Estimated by a model fitted to DFT

Task: estimate the ML-estimated r2SCAN+rVV10 result for Co2AlSi2 (0001) [P-3m1] covered by Sc2C (10-10) [P-3m1].
Answer: work of separation 2.98 J/m^2

Task: estimate the ML-estimated r2SCAN+rVV10 result for Pm-3m NdB6(111) on Fm-3m Ag(111).
Answer: work of separation 1.59 J/m^2

Task: estimate the ML-estimated r2SCAN+rVV10 result for Au (111) [Fm-3m] covered by TbZn (110) [Pm-3m].
Answer: work of separation 2.8 J/m^2

Task: estimate the ML-estimated r2SCAN+rVV10 result for CsBr (110) [Pm-3m] covered by TaSi2 (0001) [P6422] (remark: this method failed a lab check: work of separation).
Answer: work of separation 0.64 J/m^2